# Approximate values from a learned model (not first-principles results)

crystal	space group	system	method	E$_{vac}$ − E$_{F}$ [eV]
MoCo	R$\bar{3}$m	(10$\bar{1}$4) facet	ML-r²SCAN	4.38